Estimates, from a fitted model

Columns: ML-estimated band-gap energy [eV]; ML-estimated hardness [GPa]; ML-estimated average volume per atom [Å³]; ML-estimated static dielectric constant
GaB2S0.16Se1.84BrCl4: 3.22 1.4 26.1 5.0
Se5SnTb2: 0.84 2.8 23.9 24
CsMgTe3Tm: 2.12 1.5 36.4 11
F10H2NPPd: 3.11 1.6 12.85 3.6
K2.64Cs1.36Li9Sb4S12: 2.65 1.4 23.6 10
TaCu2.97Ag0.03Se4: 2.38 2.5 22.3 7.0
Cd2Ga2S3Se2: 2.51 2.1 23.5 11
As4CuO10 (P21/m): 2.78 6.4 12.30 8
B2GeO4Te: 3.11 7.8 15.93 6.0
OsPTe: 0.88 10 18.40 23
FNZr: 3.14 12 12.38 19
Ba2As1.85Bi0.15Te5: 0.77 1.2 34.2 41
Ga2SiSnSe6: 1.96 2.3 25.8 15
SnSe0.87S0.1I0.027Br0.003: 0.92 0.74 27.0 42
Co0.01Zn1.99NCl: 3.25 3.1 16.91 9
Se4SiSr2: 2.94 2.2 28.0 11
ErK3S3: 3.20 1.0 29.3 9
In0.74Ga0.26As0.9Sb0.1: 0.47 4.1 27.1 15
InS0.03O5.97SbCa2 (P21/c): 4.06 9 12.39 15
CoN3Tb2: 0.74 11 13.15 21
Mg0.15Ba0.85O (Fm-3m): 4.19 4.7 19.32 33
Cu3NbS2.3Se1.7: 2.26 3.4 21.1 6.7
CoF2.97As0.03: 2.77 3.3 12.30 7.2
Ga1.9Cu0.1O3: 4.21 12 10.59 12